amorphous Al77Ge16Y7 oxide by ML-r²SCAN with HSE06's shift (remark: a learned potential made the glass; this method failed a lab check) => estimated Tauc optical gap 5.1 eV
(211)-oriented Ca2Y8Ga15Pt4Au3 surface (P4/mbm) by ML-RPBE => adsorption energy of atomic nitrogen at the GGA-RPBE level -0.9 eV
Na2ZnGe (Cmcm) by ML-r²SCAN+rVV10 => estimated bandgap 0.0 eV
KRbZnCl4 (P21/m) by ML-r²SCAN+rVV10 => ΔHf -2.0 eV per atom
Ga2Se2S (Cc) by ML-r²SCAN+rVV10 => bulk modulus K 37 GPa
Na2LaAcSe4 (P2/m) by ML-r²SCAN+rVV10 => average electron effective mass 0.6 mₑ
neodymium oxycarbonate (Nd2O2(CO3)) (Cmcm) by ML-r²SCAN+rVV10 (remark: 4f levels left out) => estimated bandgap 4.5 eV
CaAc2ZrO6 (P-1) by ML-G0W0 with spin-orbit coupling => estimated bandgap 6.2 eV
Dy3AlO6 (Cmc21) by ML-HSE06 (remark: 4f levels left out) => estimated bandgap 6.0 eV
Rh6Zn5P (Immm) by ML-r²SCAN => bulk modulus K 204 GPa
LaNbO4(22-1) (C2/c)/LaAlO3(110) (Pm-3m) interface by ML-r²SCAN+rVV10 with HSE06 band edges => valence band step from LaAlO3 to LaNbO4 -0.4 eV
Sr2ZnTeO6 (C2/m) by ML-HSE06 => estimated bandgap 3.5 eV
(010)-oriented Y2TeSe2 surface (Pnma) by ML-r²SCAN+rVV10 => ionization energy 5.4 eV
KSr(CO3)2 (C2/c) by ML-HSE06 => estimated bandgap 0.0 eV
CsNpF6 (R-3) by ML-r²SCAN (remark: without LO-TO splitting) => ω_max(Γ) 575 cm⁻¹
Rb2CsRuCl6 (C2/m) by ML-r²SCAN => average electron effective mass 15 mₑ
RaCaSn2O6 (R3m) by ML-r²SCAN => hole effective mass 2.6 mₑ
AlF3(11-20) (R-3c)/MgO(100) (Fm-3m) interface by ML-r²SCAN+rVV10 with HSE06 band edges => valence band step from MgO to AlF3 -5.6 eV
La4Fe7SnPd2Ru (Fm-3m), Fe migration by the interstitial mechanism, path: the easiest by ML-r²SCAN on a learned potential's paths => Em 0.8 eV
Ge/Zn0.0625Mg0.9375Se heterostructure grown on Zn0.75Cd0.25Se(001) by ML-HSE06+SOC (remark: this method failed a lab check) => valence band step from Zn0.0625Mg0.9375Se to Ge 2.2 eV
MgHfN2 (R-3m) by ML-r²SCAN => ion-clamped dielectric constant 7.1
(12-32)-oriented Rh3C surface (R-3c) by ML-r²SCAN => vacuum work function 4.8 eV
(001)-oriented Ca3Pb9Se10S2 surface (Pccn), from the bulk band edges by ML-r²SCAN+rVV10 => ionization energy 4.7 eV
In0.25Al0.75P/In0.375Al0.625As heterostructure grown on GaAs(001) by ML-HSE06+SOC (remark: this method failed a lab check) => conduction band step from In0.25Al0.75P to In0.375Al0.625As 0.3 eV